Estimates from a network trained on simulations for possibly hypothetical materials

1. dithorium trisulfide (Th2S3) in P42/nmc, tetragonal, (100) facet: ML-DFT-r2SCAN work function Φ 3.3 eV
2. ErCd2BiO6 in P21/c, monoclinic, (102) facet: ML-r²SCAN+rVV10 (remark: 4f levels left out) ionization potential 6.0 eV